{"compound": "Sc2Rh3In2", "space_group": "R-3m", "method": "ML-r2SCAN", "shear modulus μ [GPa]": 45.1}
{"compound": "Sc₅AgAu₄", "space_group": "P4/mmm", "method": "ML-r2SCAN", "shear modulus μ [GPa]": 40.5}
{"compound": "C38H30N2O2", "space_group": "P-1", "method": "ML-r2SCAN+rVV10", "shear modulus μ [GPa]": 5.2}
{"compound": "PrPt₅", "space_group": "P6/mmm", "method": "ML-r2SCAN+rVV10", "shear modulus μ [GPa]": 85}